Read every value below as a machine-learned estimate of what the stated method would give, not as a calculation or measurement. Some random noise has been added.

For the binding energy for neutral defects (positive = bound) for the lithium-sulfur pair (Li$_{\mathrm{Si}}$–S$_{\mathrm{Si}}$) in silicon-I, the ML-predicted HSE06 value is 3.3 eV.
The ML-predicted r2SCAN prediction for the segregation energy (dopant energy at the best interface site minus that inside the semiconductor) of the Al interstitial at the interface that Si(111) forms with VIr3 (relaxed from COD 1538096) (remark: an idealized interface) is about -2.7 eV.
If ML-predicted HSE06 is used for V_As-Wᵢ in AlAs (aluminum arsenide), the resulting binding energy of the complex (neutral defects, positive = bound) is 1.9 eV.
In the case of a layer of Ru(0001) on a substrate of LaAlO3(10-10) (rhombohedral perovskite type) with an amount of N equivalent to 0.17 ML sandwiched between them (remark: not checked against measurements), the relaxed adhesion energy (work per area to split the interface, minimized over which surface keeps the impurity) from ML-predicted r2SCAN is 0.9 J/m2.
